Estimated by a model fitted to DFT

According to ML-estimated HSE06, Ba on Si's site next to interstitial Fe in diamond cubic Si [Fd-3m] (remark: shallow levels aren't counted) has a +1/0 ionization level above the VBM of 0.58 eV.
According to ML-estimated HSE06, Al replacing a Zr atom paired with a Cu interstitial in HfZrO4 [Pc] (an ordered alloy) has a binding energy with pair and constituents neutral of 4.82 eV.
At the ML-HSE06 level, I on O's site next to Mg on Al's site in alpha-Al2O3 (remark: shallow levels aren't counted) shows a transition level above valence band (+2/+1) of 1.01 eV.
According to ML-r2SCAN, Sn_i, q = +4 in cuprite Cu2O has a migration enthalpy of 1.01 eV.
According to surrogate r2SCAN, migration of interstitial Se in HfSiO4 [I41/amd] (zircon-type, charge +2) has a migration barrier of 1.06 eV.
At the estimated HSE06 level, an interstitial Be atom next to a single Sn atom replacing Si in α-quartz SiO2 shows a neutral binding energy of 2.16 eV.
At the ML-HSE06 level, Fe at a site normally held by Ga in the first coordination shell of Sr substituting for Ga in β-Ga2O3 shows an equilibrium binding energy at mid-gap of 0.07 eV.
According to surrogate HSE06, Co at an interstitial site as a nearest neighbour of the Ge_Si substitutional defect in 4H-SiC has a binding energy for Ge_Si(0) + Co_i(+1) → Ge_Si–Co_i(+1) of -0.02 eV.
According to estimated HSE06, the 1NN complex of a single Be interstitial with Ti on the Zn sublattice in zinc-blende ZnS has a neutral complex dissociation energy of 0.56 eV.
According to ML-estimated hybrid DFT (HSE06), a complex of a chromium interstitial defect and a vanadium interstitial defect in diamond (C) has a pairing energy for Cr_i^1+ + vanadium_i^1+ → (Cr_i-vanadium_i)^2+ (energy released on pairing) of 1.12 eV.
According to ML-predicted HSE06, calcium at a beryllium site beside a B_Be substitution in wurtzite BeO (remark: shallow levels aren't counted) has a thermodynamic +1/-1 level above the valence band of 7.21 eV.
According to ML-estimated HSE06, one Zr atom in place of a host Ga atom paired with a vacancy on the As sublattice at nearest-neighbour distance in zinc-blende GaAs [F-43m] has a neutral complex dissociation energy of 1.63 eV.
According to ML-predicted HSE06, Fe on Ga's site next to interstitial Cl in wurtzite GaN [P63mc] has a binding energy of the neutral pair of 1.02 eV.
According to ML-predicted HSE06, the Ge_Y-Li_i pair in bixbyite Y2O3 (remark: shallow levels aren't counted) has a +2/0 level below the conduction band minimum of 2.25 eV.
According to estimated HSE06, a complex of S replacing a N atom and a Si vacancy in β-Si3N4 (remark: shallow levels aren't counted) has an energy of the 0/-1 transition above the valence band top of 1.51 eV.
At the ML-predicted HSE level, In on the Ce site complexed with a vanadium interstitial defect in cubic cerium dioxide shows a binding energy E_b ((In_{Ce}-vanadiumᵢ)[-2] from In_{Ce}[-1] + vanadiumᵢ[-1], positive means attraction) of 0.64 eV.
At the ML-HSE06 level, Ga on the Zr sublattice in the first coordination shell of a vacancy left by a missing Zr atom in baddeleyite (ZrO2) (remark: shallow levels aren't counted) shows an energy of the -1/-3 transition below the conduction band bottom of 3.13 eV.
At the ML-predicted HSE06 level, the 1NN complex of interstitial F with one Ag atom in place of a host Mg atom in rock-salt MgO (remark: shallow levels aren't counted) shows a 0/-1 level relative to the VBM of 1.54 eV.
According to ML-estimated HSE06, the B_Si-Sr_Ge pair in SiGe, ordered as zinc blende (the real alloy is random) has a fixed-charge binding energy for B_Si(-1) + Sr_Ge(0) → B_Si–Sr_Ge(-1) of 0.72 eV.
According to ML-estimated HSE06, the -1 state of Mn substituting Sc and migrating via a Sc vacancy in Sc2O3 (bixbyite) has a migration barrier of 2.83 eV.
At the surrogate r2SCAN level, W migration by the interstitial mechanism in GeO2 [P3121] (α-quartz, charge +1) shows a migration enthalpy of 1.25 eV.
At the surrogate HSE06 level, a complex of a single Re atom replacing Hf and W at a site normally held by Hf at nearest-neighbour separation in monoclinic HfO2 shows a binding energy for Re_Hf(+1) + W_Hf(+1) → Re_Hf–W_Hf(+2) of -0.08 eV.
At the ML-estimated HSE06 level, interstitial H next to interstitial Na in wurtzite ZnO [P63mc] shows a complex binding energy, H_i(+1) + Na_i(+1) + 2 e⁻ → H_i–Na_i(0) of -0.31 eV.
At the surrogate HSE06 level, F on O's site next to In on Zr's site in zircon, ZrSiO4 shows a binding energy of the 0 complex of 0.65 eV.